Cu2CdSnTe4 (space group I-42m, No. 121), Al dopant on a Sn site by ML-r²SCAN+rVV10 with HSE06 band edges (remark: further charges may be stable) → (+/0) charge transition level above the VBM 0.0 eV
NiSn(BO3)2 (space group P213, No. 198), O self-interstitial by ML-r²SCAN with HSE06 band edges (remark: further charges may be stable) → (+/0) charge transition level above the VBM 1.1 eV
GaAlO3 (space group Pna21, No. 33), Si dopant on a Ga site by ML-HSE06 (remark: further charges may be stable) → (+/0) charge transition level above the VBM 5.2 eV
SrAl2Te4 (space group I422, No. 97), As dopant on a Sr site by ML-r²SCAN+rVV10 with HSE06 band edges (remark: further charges may be stable) → (+/0) charge transition level above the VBM 0.6 eV